Formula	Space group	Case	Theory	Remark	Result
Pb4Sn11MoSe16	I4/mmm	-	ML-HSE06	-	estimated band gap 0.00 eV
trigonal Sr<sub>7</sub>CaP<sub>4</sub>O<sub>2</sub>	P-3m1, no. 164	-	ML-r²SCAN+rVV10	-	compression modulus 53 GPa
Fm-3m BaTe(100)/I-42d SiO<sub>2</sub>(001)	-	-	ML-r²SCAN+rVV10	this method failed a lab check	work of interfacial separation 1.37 J m-2
triclinic SrAl<sub>2</sub>B<sub>28</sub>	P1, no. 1	-	ML-r2SCAN	-	estimated band gap 0.80 eV
P4<sub>2</sub>/mnm MgF<sub>2</sub>(100)/I4/mcm KN<sub>3</sub>(100)	-	-	ML-r²SCAN+rVV10	this method failed a lab check	work of interfacial separation 0.59 J m-2
amorphous Y0.9Ta0.1O1.6 on GaN	-	-	ML-r²SCAN with hybrid band edges	a learned potential made the glass; this method failed a lab check	conduction band offset (Y<sub>0.9</sub>Ta<sub>0.1</sub>O<sub>1.6</sub> relative to GaN) 1.49 eV
tetragonal Cu<sub>2</sub>Zn<sub>2</sub>O<sub>3</sub>	I4<sub>1</sub>/amd, no. 141	temperature: 300	ML-r2SCAN	-	direction-averaged phonon thermal conductivity of the isotopically pure crystal at room temperature from the Boltzmann transport equation with r2SCAN 8.8 W/m·K
Ni<sub>2</sub>Si–ZnO(000-1) interface	-	-	ML-r²SCAN with HSE06 band edges	this method failed a lab check	n-SBH 0.09 eV
monoclinic Ni<sub>2</sub>CrTe<sub>3</sub>	P2<sub>1</sub>/m, no. 11	-	ML-r²SCAN+rVV10	-	formation enthalpy -0.24 eV/atom
film of Cmcm ScSi(010) on F-43m AlSb(110)	-	-	ML-r²SCAN+rVV10 with HSE06 band edges	this method failed a lab check	n-SBH 1.08 eV
triclinic S<sub>26</sub>H<sub>31</sub>NO<sub>3</sub>	P1, no. 1	-	ML-r²SCAN+rVV10	-	modulus of elasticity in shear 4.28 GPa
orthorhombic Li<sub>3</sub>GaGe<sub>2</sub>	Cmcm, no. 63	-	ML-r2SCAN	-	compression modulus 44.9 GPa
Sr6Y2O9	I-4	(100) surface	ML-r²SCAN+rVV10	-	VBM depth below vacuum 3.81 eV
Sb<sub>3</sub>Ir/amorphous SiO<sub>2</sub> gate stack	-	-	ML-r2SCAN	a learned potential made the glass	work of separation W<sub>sep</sub> without relaxation 0.04 J m-2
(0001)-oriented trigonal Ba<sub>3</sub>YHf<sub>2</sub>O<sub>9</sub> surface	P-3m1, no. 164	-	ML-r2SCAN	-	work function Φ 3.87 eV
a-Sn<sub>10</sub>Ge<sub>6</sub>As<sub>29</sub>S<sub>55</sub> (at.%)	-	-	ML-r²SCAN+rVV10	a learned potential made the glass	ΔE<sub>form</sub> -0.15 eV/atom